Machine-learning estimates, not calculations

YNiSb (110) covered by In (110) | ML-r²SCAN+rVV10 (remark: this method failed a lab check: work of separation) | work of separation 1.53 J/m²
Mg₃Sb₂ (0001) covered by NbP (001) | ML-r²SCAN+rVV10 (remark: this method failed a lab check: work of separation) | work of separation 2.51 J/m²
P63/mcm Nb5N6(0001) on P63/mmc MoSe2(0001) | ML-r²SCAN+rVV10 (remark: this method failed a lab check: work of separation) | work of separation 1.48 J/m²
Co₂MnGe (110) covered by NiSi (111) | ML-r²SCAN+rVV10 | work of separation 3.54 J/m²
interface between Ce (001) and Mo₂N (101) | ML-r²SCAN+rVV10 (remark: this method has passed no lab check, and failed one on pairs that react) | work of separation 3.84 J/m²
P63/mmc Nb2AlC(0001) on Cmcm TlI(111) | ML-r²SCAN+rVV10 (remark: this method failed a lab check: work of separation) | work of separation 1.33 J/m²
P213 CoSi(100) on Fm-3m Ar(111) | ML-r²SCAN+rVV10 (remark: this method failed a lab check: work of separation) | work of separation 0.19 J/m²
Dy (10-10) covered by TaP (103) | ML-r²SCAN+rVV10 | work of separation 3.09 J/m²
La₄Ti₃O₁₂ (01-12) covered by Ag₂F (10-10) | ML-r²SCAN+rVV10 (remark: this method failed a lab check: work of separation) | work of separation 1.37 J/m²
VIr₃ (100) covered by PdHg (111) | ML-r²SCAN+rVV10 | work of separation 3.83 J/m²
Ti (10-11) covered by MgAg (110) | ML-r²SCAN+rVV10 | work of separation 2.7 J/m²
AgInO₂ (01-12) covered by Rh₂P (110) | ML-r²SCAN+rVV10 (remark: this method failed a lab check: work of separation) | work of separation 1.26 J/m²
TiTc (100) covered by Ta (100) | ML-r²SCAN+rVV10 | work of separation 5.16 J/m²
MgPd (111) covered by Zr (0001) | ML-r²SCAN+rVV10 | work of separation 3.33 J/m²
MgSiN₂ (100) covered by Y₂C (0001) | ML-r²SCAN+rVV10 (remark: this method failed a lab check: work of separation) | work of separation 2.38 J/m²
P63/mcm Zr5Ge3(10-10) on Fm-3m BaO(100) | ML-r²SCAN+rVV10 (remark: this method failed a lab check: work of separation) | work of separation 1.26 J/m²
Fm-3m Fe3Al(110) on Fm-3m NaCl(100) | ML-r²SCAN+rVV10 (remark: this method failed a lab check: work of separation) | work of separation 0.49 J/m²
PbZrO₃ (001) covered by Ag (110) | ML-r²SCAN+rVV10 (remark: this method failed a lab check: work of separation) | work of separation 0.95 J/m²
SrCN₂ (01-12) covered by As₂Te₃ (201) | ML-r²SCAN+rVV10 | work of separation 0.25 J/m²
Pm-3n V3Sn(110) on Immm K2PtS2(001) | ML-r²SCAN+rVV10 (remark: this method failed a lab check: work of separation) | work of separation 1.23 J/m²
Ir₄Si₅ (001) covered by ZrB₂ (10-11) | ML-r²SCAN+rVV10 | work of separation 3.43 J/m²
interface between Ag (001) and Na₂O (111) | ML-r²SCAN+rVV10 (remark: this method failed a lab check: a work of adhesion's change between two substrates) | work of separation 0.54 J/m²
tetragonal GeO₂ (100) covered by YCo₅ (10-10) | ML-r²SCAN+rVV10 (remark: this method failed a lab check: work of separation) | work of separation 2.18 J/m²
YB₁₂ (111) covered by LaH₂ (111) | ML-r²SCAN+rVV10 | work of separation 3.36 J/m²